Y$_{3}$Ag$_{4}$Al$_{4}$ in Immm
functional: ML-r2SCAN meta-GGA
universal anisotropic index: 0.31

InAl$_{2}$B$_{28}$ in P4$_{2}$/nnm
functional: ML-r2SCAN meta-GGA
ρλ along the worst axis: 128 ×10⁻¹⁶ Ω m²

Zr3SiBiPd3 in Immm
functional: ML-r2SCAN meta-GGA
reflectance dip wavelength: 514 nm

cubic BaS(100)/Bi$_{2}$Ga$_{4}$O$_{9}$(100) (Pbam) interface
functional: ML-r2SCAN+rVV10
closest atomic contact across the interface: 2.61 Å

YHfCu$_{2}$ in R3
functional: ML-r2SCAN meta-GGA
700–1350 nm absorption cross section per volume of a sphere in water in the small-particle limit: 5.65 μm²/μm³

Y4Mg3Ir2 in P2/m
functional: ML-r2SCAN meta-GGA
absorptive part ε$_{2}$ of the interband dielectric function averaged from 800 to 2500 nm: 37.9

Pb3AsF3 in P3m1
functional: ML-r2SCAN with spin–orbit coupling
spin-splitting energy ΔE (VB): 33.73 meV

orthorhombic WTe$_{2}$(001)/hexagonal Ru(10$\bar{1}$0) interface
functional: ML-r2SCAN+rVV10
contact potential difference Φ(WTe$_{2}$) − Φ(Ru): -0.21 eV

Mg35Cu7AsAu26 in R-3
functional: ML-r2SCAN meta-GGA
average volume per atom: 17.8 Å^3/atom

ScC2Ga in Pnma
functional: ML-r2SCAN meta-GGA
root mean square (RMS) electron velocity on the Fermi surface: 4.81 ×10⁵ m/s

Hf$_{5}$CoSn$_{3}$ in P6$_{3}$/mcm
functional: ML-r2SCAN meta-GGA
ε″ (interband, 5 eV): 11.8

CaMg$_{2}$NiZn in P4/mmm
functional: ML-r2SCAN meta-GGA
N(E$_{F}$): 0.467 per eV per atom